ML-DFT (r2SCAN) gives ordered Li0.5Na1.5O (Ibam) (evaluated at temperature T = 300 K) an isotopically pure κ_ph of 4 W m⁻¹ K⁻¹. ML-r²SCAN with HSE06's shift predicts that amorphous Al54Nb31Ti15 oxide (remark: a learned potential made the glass; this method failed a lab check) has an estimated Tauc gap of 4.3 eV. ML-DFT (r2SCAN) predicts that Mo3F3Cl (P63/m) has a ΔH_f of -1.6 eV/atom. ML-r²SCAN+rVV10 with HSE06 band edges predicts that the cubic TiC (100)/chalcopyrite-type CuPN2 (100) contact (remark: this method failed a lab check) has a Schottky barrier Φ_n of 2.2 eV. ML-DFT (r2SCAN) predicts that an isolated Ru impurity in Co (cobalt) (P63/mmc) has a ΔH_sol (elemental solute reference) of 0.7 eV. ML-DFT (r2SCAN) predicts that the (001) surface of Pd5Ag2Sb5 (P-4m2) has a γ_surf of 0.6 J/m^2. ML-r²SCAN+rVV10 with HSE06 band edges gives monolayer SnSe2 on MoSi2(110) (remark: this method failed a lab check) a Schottky barrier Φ_n of 0.1 eV. ML-DFT (r2SCAN) gives Na4Zn3V3O12Cl (P63) a ΔH_f of -2.2 eV/atom. ML-r²SCAN with HSE06's shift gives amorphous TiSbSe (atomic ratio Ti:Sb:Se = 13:29:58) (remark: a learned potential made the glass; this method failed a lab check) an estimated Tauc gap of 1.4 eV. ML-r²SCAN+rVV10 gives P6/mmm YSi2(10-10) on R-3m B(11-20) (remark: this method failed a lab check) a work of separation per unit area of 2.5 J/m^2. ML-DFT (PBEsol) gives Ba2Mg4SnGe3 (P-4m2) an estimated band gap of 0.0 eV. ML-DFT (r2SCAN) predicts that the HfSi2–β-Ga2O3 (100) interface has an interfacial energy σ of -2.0 J/m^2. ML-DFT (r2SCAN) gives the (001) surface of SrNb2Ir2 (I4/mmm) a WF of 2.6 eV. ML-DFT (r2SCAN) gives La3Cu4Sb4 (Immm) a plasma energy of 2.8 eV. ML-DFT (r2SCAN) predicts that a BaGeSi3O9(0001) slab (P-6c2) (from the bulk band edges) has a VBM depth below vacuum of 4.7 eV. ML-HSE06+SOC predicts that the interface of AlP0.75As0.25 with Cd0.625Zn0.375S, pseudomorphic on GaAs(001) (remark: this method failed a lab check) has a valence band offset ΔE_v (positive if lower in the second layer) of 0.8 eV. ML-DFT (r2SCAN) gives Sc2Nb3Ni3O (P1) a plasma energy of 2.1 eV. ML-DFT (r2SCAN) gives an Y8Th2P3CSe3S3(10-10) slab (P3m1) a γ_surf of 1.1 J/m^2. ML-r²SCAN+rVV10 with HSE06 band edges gives 1L BiOI/Cd (10-10) (remark: this method failed a lab check) a Schottky barrier Φ_n of -0.4 eV. ML-DFT (r2SCAN) gives La4N3F (Fdd2) a plasma energy of 3.3 eV. ML-DFT (r2SCAN) gives Ir2MoAl (P4/mmm) an estimated band gap of 0.0 eV. ML-DFT (r2SCAN) predicts that Th2TiIr6O18 (R-3m) has a G of 81 GPa. ML-r²SCAN+U gives ZnMnF6 (R-3) (evaluated at temperature T = 300 K) an isotopically pure κ_ph of 6 W m⁻¹ K⁻¹. ML-r²SCAN+rVV10 with HSE06 band edges predicts that ZnAl2O4 (001) covered by Cu (111) has a Schottky barrier Φ_n of 2.6 eV.